Learned estimates of DFT results for known or invented materials (not simulated directly):

Q: What does ML-r2SCAN+D3 give for amorphous Sb25Ge10Si3Se62 (remark: a learned potential made the glass)?
A: The formation energy is -0.20 eV/atom.